Estimates, from a fitted model

For each compound: ML-estimated Debye temperature [K]; ML-estimated volume modulus [GPa]
B5Nd3O12: 550 150
CuScSi: 501 120
Cu2GeTa: 268 160
La2Pd1.67Br0.2Cd0.8: 187 64
Sr2CuTe0.82W0.18O6: 395 130
Pd17Se18: 226 110
AgCu2ScSn2: 266 90
LuPd0.92Rh0.08Bi: 197 100
Pr2Pt2Sn: 208 100
TbGe2C2: 369 110
Ta0.92Ti0.08: 255 190
Fm-3m Au0.04Cu0.96: 331 140
Ir5O2Sc2V: 326 260
La3Sb4Pt3: 221 100
AgLaSn: 246 62
Cu3La6P6Se5: 301 76
P63/mmc Ba0.15Sr0.85Pb3: 133 36
Mg3Bi0.995Sb0.995Te0.009Se0.001: 197 43
Mo5Si1.9P1.1: 443 250
In12Ru4Sc: 258 90
B2La2PSb3: 284 76
S3Tl: 156 18
I4/mmm SrCu2As1.85Sb0.15: 244 64
MnPV: 518 150
C3InPd: 327 100
Cu3FePt4Si: 277 210
Lu2O25: 236 18
CuP2Pr: 334 100
YNiC1.8N0.2: 515 150
Fe5B2.48P0.52: 587 210
Im-3 Ba0.89Ir3.8Rh0.2P12: 402 170
FNiRu: 380 180